Surrogate-model predictions for real and hypothetical materials (not calculations)

LaRu2/InAlP2(001) interface by ML-r2SCAN meta-GGA => areal energy density of the interface -1.63 J m-2
ZrC/AlGaAs2(110) interface by ML-r2SCAN meta-GGA => areal energy density of the interface 0.52 J m-2